TiTe2/ML BiOCl by ML-r²SCAN+rVV10 with HSE06 band edges (remark: this method failed a lab check) -> Φ_Bn 0.31 eV
MgPb2O3 (space group P4/mmm, No. 123) by ML-r²SCAN+rVV10 -> predicted E_g 0.78 eV
rhombohedral CaSnF6(01-12)/cubic CdSe(110) junction by ML-r²SCAN+rVV10 with HSE06 band edges -> VBO (CaSnF6 − CdSe) -5.15 eV
IrDyP (space group P4/nbm, No. 125) by ML-r²SCAN -> plasma frequency 3.24 eV
(010)-oriented AlCdLiS3 surface (space group Cm, No. 8) by ML-r²SCAN+rVV10 -> IP 6.49 eV
amorphous silicon strontium lanthanum oxide (Sr/(Si+Sr+La) = 0.43, La/(Si+Sr+La) = 0.03) by ML-r²SCAN (remark: a learned potential made the glass) -> ΔE_f -3.16 eV atom⁻¹
S12H9ClAs4Pt (space group C2/c, No. 15) by ML-r²SCAN+rVV10 -> electron band mass 1.59 mₑ
cubic MgAu(100) on top of orthorhombic ZrGeTe4(010) by ML-r²SCAN+rVV10 with HSE06 band edges (remark: this method failed a lab check) -> Φ_Bn 0.34 eV
LaOBr(001) with a CuAu(101) overlayer by ML-r²SCAN+rVV10 with HSE06 band edges -> Φ_Bn 1.77 eV
Pb3Se4 (space group P3221, No. 154) by ML-HSE -> predicted E_g 0.90 eV
fcc Pd(111) on top of orthorhombic AlGaN2(110) [wurtzite (10-10)] by ML-r²SCAN+rVV10 with HSE06 band edges (remark: this method failed a lab check) -> Φ_Bn 2.46 eV
AlPO4/Si by ML-r²SCAN with hybrid band edges (remark: a learned potential made the glass; this method failed a lab check) -> CBO (AlPO4 − Si) 3.04 eV
Co(0001) on NbB(111) (CrB structure) by ML-r²SCAN+rVV10 (remark: this method failed a lab check) -> work of separation (WoS) 4.47 J/m²
film of ZrNi3 on SiGe(110) by ML-r²SCAN -> interface energy 0.40 J/m²
ZnTi4Hf (space group Cmmm, No. 65) by ML-r²SCAN -> plasma frequency 2.71 eV
Si0.6Sc0.4N1.2/4H-SiC by ML-r²SCAN with hybrid band edges (remark: a learned potential made the glass; this method failed a lab check) -> CBO (Si0.6Sc0.4N1.2 − 4H-SiC) 0.72 eV
TiS2/ML ZrNCl by ML-r²SCAN+rVV10 -> rigid work of separation 0.23 J/m²
GaN/In0.375Al0.5Ga0.125N on GaN(0001) by ML-HSE06 + SOC (remark: this method failed a lab check) -> CBO (In0.375Al0.5Ga0.125N − GaN) -0.52 eV
Ti5NaO4 (space group R-3m, No. 166) by ML-r²SCAN -> shear modulus G 109 GPa
RhTe4 (space group Pmna), (010) surface by ML-r²SCAN+rVV10 -> surface energy per unit area 0.30 J/m²
monolayer arsenene on Ru(10-10) by ML-r²SCAN+rVV10 -> rigid work of separation 3.56 J/m²
La5Si3 on AlN(10-10) by ML-r²SCAN -> interface energy 1.39 J/m²
V10Ga3Si16 (space group Pmn21) by ML-r²SCAN -> plasma frequency 1.78 eV
Si0.9B0.1O0.43N1.01/InAlAs2 by ML-r²SCAN with hybrid band edges (remark: a learned potential made the glass; this method failed a lab check) -> CBO (Si0.9B0.1O0.43N1.01 − InAlAs2) 2.47 eV